{"formula": "Ga₄PTe₃", "sg": "I4/mmm, #139", "xc": "ML-r2SCAN+rVV10", "reflectance (650 nm) [%]": 45.4}
{"formula": "Li4YS5", "sg": "I4/m", "xc": "ML-r2SCAN+rVV10", "reflectance (650 nm) [%]": 26.7}
{"formula": "Ba-Ag-Zn compound BaAg₂Zn₃", "sg": "C2/m, #12", "xc": "ML-DFT (r2SCAN)", "reflectance (650 nm) [%]": 72.3}
{"formula": "Ce-Ca compound CeCa", "sg": "P4/mmm, #123", "xc": "ML-DFT (r2SCAN)", "reflectance (650 nm) [%]": 62.4}
{"formula": "Y2Sc3Ru2", "sg": "C2/m", "xc": "ML-DFT (r2SCAN)", "reflectance (650 nm) [%]": 52.1}
{"formula": "BaIn7Sn5", "sg": "Imm2", "xc": "ML-DFT (r2SCAN)", "reflectance (650 nm) [%]": 78.2}
{"formula": "Pd8CuSb2", "sg": "Immm", "xc": "ML-DFT (r2SCAN)", "reflectance (650 nm) [%]": 63.1}
{"formula": "La-Cu-Co-In compound La₂CuCo₃In₂", "sg": "P3m1, #156", "xc": "ML-DFT (r2SCAN)", "reflectance (650 nm) [%]": 55.8}